Estimated by a model fitted to DFT

Crystal; Method; Interfacial work of separation [J/m^2]
I4/m Ti4O5(001) with a Pm-3m ThRh3(100) overlayer; ML-r²SCAN+rVV10; 3.78